Surrogate-model predictions

Q: What does estimated r2SCAN+rVV10 give for BiOCl (001) [P4/nmm]/Bi2SiO5 (110) [Cmc21]?
A: The work of separation is 0.22 J/m².

Task: estimate the estimated r2SCAN+rVV10 result for WSi2 (110) [I4/mmm]/Cu2CdSiSe4 (010) [Pmn21] (remark: this method failed a lab check: work of separation).
Answer: work of separation 1.24 J/m²

Q: What does estimated r2SCAN+rVV10 give for I4/mmm WSi2(001) on I4/mcm SrS2(100) (remark: this method failed a lab check: work of separation)?
A: The work of separation is 1.29 J/m².

Task: estimate the estimated r2SCAN+rVV10 result for Cu (110) [Fm-3m]/ThNi2 (0001) [P6/mmm].
Answer: work of separation 3.76 J/m²

Task: estimate the estimated r2SCAN+rVV10 result for Pm-3m CsAu(110) on Pnma CaZrO3(001).
Answer: work of separation 0.81 J/m²

Q: What does estimated r2SCAN+rVV10 give for Lu (0001) [P63/mmc]/Fe3O4 (100) [Fd-3m]?
A: The work of separation is 3.5 J/m².

Task: estimate the estimated r2SCAN+rVV10 result for R-3m CuGaO2(01-12) on R-3m KDyS2(10-14).
Answer: work of separation 0.75 J/m²

Q: What does estimated r2SCAN+rVV10 give for NiSb (10-11) [P63/mmc]/MgSiAs2 (101) [I-42d] (remark: this method failed a lab check: work of separation)?
A: The work of separation is 1.6 J/m².

Task: estimate the estimated r2SCAN+rVV10 result for Ar (100) [Fm-3m]/Na3OCl (110) [Pm-3m].
Answer: work of separation 0.15 J/m²

Q: What does estimated r2SCAN+rVV10 give for Ti3AlN (110) [Pm-3m]/Ca (100) [Fm-3m]?
A: The work of separation is 2.13 J/m².

Q: What does estimated r2SCAN+rVV10 give for Pnma TiSi(110) on Fm-3m Ag(111)?
A: The work of separation is 2.03 J/m².

Q: What does estimated r2SCAN+rVV10 give for YbHg (100) [Pm-3m]/Ta2N (11-2-1) [P-31m]?
A: The work of separation is 2.31 J/m².